formula & space group & system & method & remark & result \\
\hline
amorphous Zr46P31B23 oxide & - & - & ML-r2SCAN+rVV10 & a learned potential made the glass & dens. 3.70 g/cm3 \\
Cs2KZn3Ge3O9F3 & P-1 & - & ML-r2SCAN & - & m$_e$* 0.45 m₀ \\
NaYTeSe & R3m, No. 160 & at 300 K & ML-r2SCAN+rVV10 & - & isotopically pure κ$_{ph}$ 3.04 W/m-K \\
In0.125Al0.6875Ga0.1875P0.625Sb0.375/Ge on AlAs0.375P0.625(001) & - & - & ML-HSE06 with spin–orbit coupling & this method failed a lab check & E$_v$(first layer) - E$_v$(second layer) -0.57 eV \\
Si–B–Hf–O–N glass (31.1 at.% Si, 6.9 at.% B, 2.4 at.% Hf, 24.5 at.% O and 35.2 at.% N) & - & - & ML-r2SCAN+rVV10 & a learned potential made the glass & ΔE$_{form}$ -1.75 eV atom⁻¹ \\
Hf–La–Zr–O glass (16.5 at.% Hf, 10.9 at.% La, 7.7 at.% Zr and 64.9 at.% O) & - & - & ML-r2SCAN+rVV10 & a learned potential made the glass & ΔE$_{form}$ -3.75 eV atom⁻¹ \\
NaCu(IO3)3 & P-1 & - & ML-HSE06 & - & static dielectric constant ε$_0$ 9.1 \\
SnHf$_5$O$_{12}$(0001) surface & P$\bar{3}$1m, No. 162 & - & ML-r2SCAN & - & γ$_{surf}$ 1.05 J/m² \\
CaHfO3/Ba0.5Sr0.5TiO3 on KSbO3(001) & - & - & an ML model of a dielectric-dependent hybrid with spin–orbit coupling & this method failed a lab check & E$_c$(second layer) - E$_c$(first layer) -2.66 eV \\
crystalline MoScN2 on amorphous HfO2 & - & - & ML-r2SCAN & a learned potential made the glass; this method failed a lab check & Φ$_m$,eff 3.71 eV \\
SbTeSe glass (atomic ratio Sb:Te:Se = 43:50:7) & - & - & ML-r2SCAN+rVV10 & a learned potential made the glass & Young's modulus of elasticity 20.6 GPa \\
antimony & Cmce, No. 64 & dilute limit of Rh doping & ML-r2SCAN+rVV10 & - & enthalpy of dissolution of the solute from its elemental form 0.06 eV \\
CdSbO$_2$I & P2$_1$/m, No. 11 & neutral O vacancy, O-rich & ML-r2SCAN & - & formation energy 3.59 eV \\
Al–Sr–P–O glass (25.3 at.% Al, 13.3 at.% Sr, 2.9 at.% P and 58.5 at.% O) & - & - & ML-r2SCAN with HSE06's shift & a learned potential made the glass; this method failed a lab check & predicted band gap energy by the Tauc method 5.47 eV \\
Si–La–Sc–O–N glass (18.4 at.% Si, 11.3 at.% La, 9.4 at.% Sc, 46.9 at.% O and 14 at.% N) & - & - & an ML model of a learned potential & - & dens. 4.22 g/cm3 \\
crystalline MoN on amorphous HfSiO4 & - & - & ML-r2SCAN & a learned potential made the glass & unrelaxed work of adhesion 1.39 J/m² \\